None of the values below was calculated or measured; each is a machine-learned estimate of what the named method would yield. Some random noise has been added.

Estimated HSE06 predicts the neutral-state binding energy for the As-on-Si substitution adjacent to the Si monovacancy in SiGe (F-43m) to be about 1.1 eV.
Modelling the interface between AgMg(110) and ZrO2(111) (baddeleyite structure) containing 0.15 ML of F (remark: this method failed a lab check: a work of adhesion's change between two substrates) with estimated r2SCAN+rVV10, one finds that the work of separation (relaxed separated slabs minus the joined interface, per unit area, with the impurity on its preferred side) is 1.0 J/m².
The value we adopt for the estimated HSE06 binding energy of a complex of the Na interstitial and Ga occupying one Ge site at nearest-neighbour separation in SiGe, ordered as zinc blende (the real alloy is random) (remark: all defects neutral) is about 1.45 eV.
For an interface between amorphous Y0.8Al0.2O1.5 and Si(001) containing N substituting for Si (remark: an idealized interface; a learned potential made the glass), the segregation energy at the estimated r2SCAN level of theory is about -2.1 eV.
The estimated HSE06 data give the pair binding energy (neutral charge states, negative if unbound) for the Si vacancy and La at a site normally held by Si in adjacent positions in the SiC (F-43m) lattice as 3.7 eV.
What does estimated HSE06 give for the defect binding energy (pair and separate parts all uncharged, positive means bound) of one Be atom in place of a host Al atom and substitutional C on the As site side by side in AlAs (F-43m)? about -0.37 eV.
According to estimated r2SCAN+rVV10, the relaxed adhesion energy (work per area to split the interface, minimized over which surface keeps the impurity) for the Cu(111)/B-ended ZrB2(0001) (aluminium diboride structure) interface after the addition of a sheet density of 9.9e14 S atoms per cm² (remark: this method has passed no lab check, and failed one on pairs that react) equals 0.9 J/m².
The estimated HSE06 prediction for the defect-pair binding energy of SiGe with N at an interstitial site sitting right next to a single Re atom replacing Ge (remark: all defects neutral) is 2.0 eV.
The value we adopt for the estimated r2SCAN+rVV10 relaxed work of separation (cost per unit area of detaching the film, with the impurity on the more favourable face) of the Ca(001)/B-ended ZrB2(0001) (aluminium diboride structure) junction incorporating 11.5 atoms/nm² of Cl (remark: this method has passed no lab check, and failed one on pairs that react) is 2.5 J/m2.
As for the complex formed when interstitial C joins a vacancy with one Be on neighbouring lattice sites in Ge, the attachment energy (one extra neutral interstitial joining a neutral cluster, positive if bound) with estimated HSE06 comes out at about 5.03 eV.
Note that the estimated HSE06 pair stabilization energy (energy saved by combining two neutral defects into a neutral complex) for the 1NN complex of one Se atom in place of a host S atom with C on the S sublattice in monolayer MoS2 is 0.2 eV.
Note that the estimated HSE06 sequential binding energy (energy with which the preformed neutral cluster holds one further neutral interstitial) for the Na_i defect attached to a vacant site bordered by four N in substitutional positions in silicon is 3.3 eV.
Using estimated HSE06, we find that the binding energy (cost of moving the two defects far apart, all species neutral) for the nearest-neighbour configuration of one S atom in an interstitial position and substitutional C on the Si site in orthorhombic Si2N2O is 2.02 eV.
The estimated r2SCAN prediction for the work of separation of the Nb(110)/TiN(110) (rock salt structure) junction incorporating Si at a coverage of 0.91 ML (remark: not checked against measurements) is about 2.84 J/m2.
Q: What is the estimated HSE06 incremental interstitial binding energy for the complex formed when one Cl atom in an interstitial position joins the vacancy-centred SV cluster in Ge (remark: all defects neutral)? A: 2.60 eV.
Q: What is the estimated HSE06 defect-defect binding energy for the As_S substitutional defect adjacent to the V_S defect in WS2 (P63/mmc) (remark: all defects neutral)? A: 0.2 eV.
Our estimated r2SCAN+rVV10 estimate of the separation energy per unit area (after relaxation, impurity kept on the side that minimizes the energy) for NiAl(110) on rhombohedral perovskite-type LaAlO3(10-10) with O at an areal density of 6.4 nm^-2 between them (remark: this method failed a lab check: a work of adhesion's change between two substrates) is 1.39 J/m².
Entry for Fe at an interstitial site added to a vacancy decorated with two Be on adjacent substitutional sites in Ge: estimated HSE06 trapping energy (energy released when the neutral cluster binds one more neutral interstitial) = 2.2 eV.
